{"compound": "ZrNiIrGa", "space_group": "I-4m2", "method": "ML-DFT (r2SCAN)", "interband ε2 (2 eV)": 27.9}
{"compound": "Mn3Zn5Ir4", "space_group": "Fm-3m", "method": "ML-DFT (r2SCAN)", "interband ε2 (2 eV)": 24.0}
{"compound": "Ti6InSb2", "space_group": "P-62m", "method": "ML-DFT (r2SCAN)", "interband ε2 (2 eV)": 14.3}
{"compound": "TaZnIn2Ir2Ru3", "space_group": "Imm2", "method": "ML-DFT (r2SCAN)", "interband ε2 (2 eV)": 26.4}